Estimates, from a fitted model

For each compound: ML-estimated optical refractive index; ML-estimated ΔH_f [eV atom⁻¹]; ML-estimated thermal conductivity κ [W/(cm K)]; ML-estimated Debye temperature [K]
Fe3YbB4O12, 2.0, -2.47, 0.068, 560
Bi2Be2SiO6.1Se0.9, 2.2, -2.14, 0.0189, 350
Au3LaBr12, 2.2, -0.68, 0.00478, 110
CdRbI3, 2.0, -1.13, 0.00372, 110
AlLaSr2Cl2O12, 1.7, -1.90, 0.0165, 370
SmTe2Ag, 3.4, -1.06, 0.0086, 180